ML estimates

1. Rb3BeGe2Cl9 [P-3m1]: ML-r2SCAN+U+rVV10 electron density-of-states effective mass 1.03 m0
2. BiI2Cl [P212121]: ML-r2SCAN+rVV10 electron density-of-states effective mass 1.83 m0
3. Rb4CaPu3O12 [Im-3m]: ML-r2SCAN electron density-of-states effective mass 4.7 m0
4. GaCr2O7(O3) [P2_1/m]: ML-r2SCAN+rVV10 electron density-of-states effective mass 13.4 m0
5. CsBa3GeBiP4 [P2_1/c]: ML-r2SCAN+rVV10 electron density-of-states effective mass 1.74 m0
6. Ba2TiZr2O8(OH) [P-1]: ML-r2SCAN+U electron density-of-states effective mass 5.7 m0
7. Cs2Ca2NpO6 [C2/m]: ML-r2SCAN electron density-of-states effective mass 12.3 m0
8. BiIn2SbN8 [Cmmm]: ML-r2SCAN electron density-of-states effective mass 0.82 m0
9. Sr2CdO2Br2 [C2/m]: ML-r2SCAN electron density-of-states effective mass 0.38 m0
10. Ag15Nb2V3Te20 [P-42m]: ML-r2SCAN+rVV10 electron density-of-states effective mass 5.2 m0
11. RbNaPuS4 [Cmcm]: ML-r2SCAN electron density-of-states effective mass 5.3 m0
12. ordered Cs0.6Li0.4PSO2 [P-1]: ML-r2SCAN electron density-of-states effective mass 2.12 m0
13. MgAl4ZnSe8 [P-3]: ML-r2SCAN electron density-of-states effective mass 0.258 m0
14. K2OsBr4F2 [I4/mmm]: ML-r2SCAN+rVV10 electron density-of-states effective mass 17.4 m0
15. Zn5Co2O8 [Cm]: ML-r2SCAN+U electron density-of-states effective mass 5.7 m0
16. Ir2Ti3Sb(SiO4)6 [P2_1/c]: ML-r2SCAN+U electron density-of-states effective mass 11.6 m0
17. Cs2Mg2SbN [P4mm]: ML-r2SCAN+rVV10 electron density-of-states effective mass 0.42 m0
18. TcO(PO4) [Pna2_1]: ML-r2SCAN electron density-of-states effective mass 5.0 m0
19. ThCu2WO7 [R3]: ML-r2SCAN electron density-of-states effective mass 7.6 m0
20. Ca5Ta4O15 [P-3m1]: ML-r2SCAN electron density-of-states effective mass 1.97 m0
21. Hf21Mg2Ti4O53 [C2/c]: ML-r2SCAN electron density-of-states effective mass 12.4 m0
22. CsPuSb6TeSe8O14 [P-1]: ML-r2SCAN electron density-of-states effective mass 2.8 m0
23. C22H26N4O2Cr2 [C2]: ML-r2SCAN+rVV10 electron density-of-states effective mass 11.9 m0
24. Fr3SbSe4 [Pmn2_1]: ML-r2SCAN+rVV10 electron density-of-states effective mass 0.53 m0